Machine-learned estimates follow: all values approximate what the named method would give, and none is a calculation or measurement. Some random noise has been added.

For a defect pair in germanium with a substitutional Ti atom next to a single P atom replacing Ge, estimated HSE06 gives the binding energy (cost of moving the two defects far apart, all species neutral) as 1.7 eV.
For the defect-pair binding energy (all species neutral, positive for attraction) of a single Ge vacancy next to the S_Ge substitutional defect in SiGe, ordered as zinc blende (the real alloy is random), estimated HSE06 yields 2.90 eV.
For the defect-defect binding energy for the nearest-neighbour pair of substitutional Al on the Ge site and an interstitial Al atom in SiGe, ordered as zinc blende (the real alloy is random) (remark: all defects neutral), the estimated HSE06 value is 1.9 eV.
What does estimated HSE06 give for the neutral-state binding energy of Pt substituting for Si next to the Ta interstitial in SiGe? 1.7 eV.
For a cluster of two N substituted next to a vacancy in silicon, we find the estimated HSE06 total neutral-cluster binding energy to be about 5.19 eV.
System: a substitutional Nb atom as a nearest neighbour of substitutional Ti in Si (Fd-3m) (remark: all defects neutral); functional: estimated HSE06; defect-pair binding energy: 2.2 eV.
The neutral-pair binding energy for SiGe containing a single La atom replacing Ge and Hf at an interstitial site as nearest neighbours, according to estimated HSE06, is about 2.5 eV.
The estimated HSE06 number for the pair binding energy (neutral charge states, negative if unbound) of a complex of B on the Ge sublattice and a single Ru atom replacing Si at nearest-neighbour separation in SiGe, ordered as zinc blende (the real alloy is random) is 0.1 eV.
Estimated HSE06 | a defect pair in germanium with the O_Ge substitutional defect next to the Ta_i defect | neutral-pair binding energy (positive when the pair is more stable than its separate neutral parts) | about 3.5 eV
Entry for In at a site normally held by Ge adjacent to the Zn_i defect in SiGe, ordered as zinc blende (the real alloy is random): estimated HSE06 pair binding strength (energy by which the neutral pair lies below its separate neutral constituents) = 1.95 eV.
Question: For the vacancy-dopant cluster TeV in silicon with the Ta interstitial attached, what is the sequential binding energy (energy with which the preformed neutral cluster holds one further neutral interstitial) in estimated HSE06? Answer: 3.20 eV.
Result for the vacancy-centred C2Mg2V cluster in germanium, estimated HSE06 level, total neutral-cluster binding energy: 1.7 eV.
Estimated HSE06 | an extra Ni atom between lattice sites with a vacancy left by a missing Si atom as its nearest neighbour in Si (remark: all defects neutral) | defect-defect binding energy | 4.0 eV
When a defect pair in SiGe, ordered as zinc blende (the real alloy is random) with substitutional Mn on the Si site next to the Ni_i defect is treated with estimated HSE06, the defect-pair binding energy (all species neutral, positive for attraction) is 1.9 eV.
With the estimated HSE06 functional, the binding energy for a single F interstitial with Mn substituting for Si as its nearest neighbour in SiGe, ordered as zinc blende (the real alloy is random) (remark: all defects neutral) works out to 1.4 eV.
The table lists the estimated HSE06 pair binding strength (energy by which the neutral pair lies below its separate neutral constituents) for Al on the Si sublattice and the S-on-Si substitution side by side in SiGe (F-43m) as about 1.5 eV.
The estimated HSE06 value of the defect-defect binding energy for the first-neighbour pair formed by the N-on-Si substitution and one Cu atom in an interstitial position in SiGe, ordered as zinc blende (the real alloy is random) (remark: all defects neutral) is 1.1 eV.
